# Surrogate-model predictions (not simulated directly)

ML-r²SCAN run on copper tin antimonide (Cu2SnSb) [Pmma, No. 51] finished: predicted band gap = 0.0 eV
ML-r²SCAN run on intermetallic FeCo2Sn3Pt18 [Pmm2, No. 25] finished: predicted band gap = 0.0 eV
ML-r²SCAN run on rubidium sodium yttrium selenide (RbNaY2Se4) [P-3, No. 147] finished: predicted band gap = 2.4 eV
ML-r²SCAN run on CoRhSiAl [F-43m, No. 216] finished: predicted band gap = 0.0 eV
ML-r²SCAN run on lanthanum rhodate [Cmcm, No. 63] finished: predicted band gap = 1.1 eV
ML-r²SCAN run on ordered Ag2Te0.5Se0.5 [Amm2, No. 38] finished: predicted band gap = 0.0 eV
ML-r²SCAN run on vanadium palladium antimonide (V6PdSb) [Pm-3, No. 200] finished: predicted band gap = 0.0 eV
ML-r²SCAN+U run on Co5InLi4BaSe4O7 [P-1, No. 2] finished: predicted band gap = 0.7 eV